Estimated by a model fitted to DFT

With ML-estimated r2SCAN, we obtain for the +1 state of Li interstitial in InGaAs2 [P-4m2] (ordered zinc-blende) an activation energy for migration of 0.44 eV.